Machine-learning estimates for real and hypothetical materials

Calculations on KAg2GaCl6 in C2/m with ML-r2SCAN+rVV10 yield an effective mass of holes of 4 m₀.
With ML-r2SCAN+rVV10, we obtain for CaLaO4Y in Pnma an effective mass of holes of 2.5 m₀.
With ML-HSE06 with spin-orbit coupling where it matters, averaged at 300 K, over all directions, we obtain for P2SiZn in Pna2_1 (carriers: holes) a direction-averaged hole mass from HSE06 of 0.5 m₀.
With ML-r²SCAN, we obtain for Cl6F10MnTe2Ti in P4_2nm an effective mass of holes of 9 m₀.